Machine-learning estimates, not calculations

Calculations on Fm-3m HoN(100) on Pca21 ZrO2(110) with surrogate r2SCAN+rVV10 yield a work of separation per unit area of 1.73 J/m².